Predictions of a model fitted to DFT for real and hypothetical materials

With ML-r2SCAN, we obtain for amorphous niobium potassium tantalum aluminum oxide (K/(Nb+K+Ta+Al) = 0.3, Ta/(Nb+K+Ta+Al) = 0.18, Al/(Nb+K+Ta+Al) = 0.1) (remark: a learned potential made the glass) a static dielectric constant of 14.0.
With ML-r2SCAN, we obtain for the (01-2) surface of C17H20AlNS (space group P-1) an adsorption energy of NH3 by r2SCAN of -0.79 eV.
With ML-r2SCAN, we obtain for the (10-14) face of rhombohedral B6Ba2O12Sr (space group R-3, #148) an ionization potential of 5.89 eV.
With ML-r2SCAN and r2SCAN+rVV10, we obtain for BaGa2Se4 (space group I422) an electronic permittivity of 5.51.
Calculations on the interface between a-Ta0.9Pr0.1O2.4 and 4H-SiC with ML-r2SCAN with hybrid band edges (remark: a learned potential made the glass; this method failed a lab check; 4f levels left out) yield an electron barrier of 0.36 eV.
Calculations on K2SnSi3As6 (space group C2/c) with ML-r2SCAN yield a bulk modulus of 33.5 GPa.
With ML-HSE06, we obtain for monoclinic Al16O32Sn7Zn (space group Pm, #6) a predicted band gap of 3.81 eV.
Calculations on crystalline Zn3ZrN4/a-Al2O3, with 7 O/nm² at the interface with ML-r2SCAN (remark: a learned potential made the glass; this method failed a lab check) yield an effective work function of 5.16 eV.
With ML-r2SCAN, we obtain for the (001) face of tetragonal Se2Ti3 (space group I4/mmm, #139) an adsorption energy of H by r2SCAN of 0.71 eV.
Calculations on UCr6Tc3Te3O20 (space group P21/m) with ML-r2SCAN+U yield an energy of formation of -2.01 eV per atom.
With ML-r2SCAN, we obtain for monoclinic As2OsP3Ru5Ta3 (space group Cc, #9) a resistivity at 300 K of 93 μΩ cm.
Calculations on amorphous Si30Sb12Se44Ga14 with ML-HSE06 (remark: a learned potential made the glass) yield a predicted gap without tail states of 2.02 eV.